These calculated values have been blurred a little, so none is exact.

For Nb solute in Ti at 600 K, the free energy of segregation to grain boundaries at the approximate DFT (r2SCAN) level of theory is -0.32 eV.
With exchange and correlation described by approximate DFT (r2SCAN), the free energy of segregation to grain boundaries for Ir in Mo at 550 K is about -0.93 eV.
The approximate DFT (r2SCAN) value of the free energy of segregation to grain boundaries for Tc solute in Co at 400 K is about -0.20 eV.
For a system consisting of Ca in Ru at 600 K, the approximate DFT (r2SCAN) free energy of segregation to grain boundaries is about -0.93 eV.
We report the approximate DFT (r2SCAN) free energy of segregation to grain boundaries for As solute in Cu at 800 K as about -0.64 eV.
The approximate DFT (r2SCAN) result for the free energy of segregation to grain boundaries of W solute in Ag at 450 K is about -0.12 eV.
The value we adopt for the approximate DFT (r2SCAN) free energy of segregation to grain boundaries of Tc solute in Cu at 500 K is -0.30 eV.
Result for P solute in Rh at 800 K, approximate DFT (r2SCAN) level, free energy of segregation to grain boundaries: -1.44 eV.
If approximate DFT (r2SCAN) is used for P in Au at 450 K, the resulting free energy of segregation to grain boundaries is about -0.7 eV.
Approximate DFT (r2SCAN) free energy of segregation to grain boundaries for Nb solute in Mo at 500 K: 0.1 eV.
The approximate DFT (r2SCAN) value of the free energy of segregation to grain boundaries for Hf solute in Pd at 900 K is 0.01 eV.
We consider K solute in Ta at 800 K, for which the approximate DFT (r2SCAN) free energy of segregation to grain boundaries is -2.25 eV.
